Estimated by a model fitted to DFT

ML-r²SCAN+rVV10 run on RbLuSe2(10-14) [R-3m]/Zn2PN3(100) [Cmc21] finished: work of separation = 0.78 J/m²
ML-r²SCAN+rVV10 run on Si3Ge(112) [P-4m2] [diamond structure (110)]/YScO3(100) [Pnma] finished: work of separation = 1.87 J/m²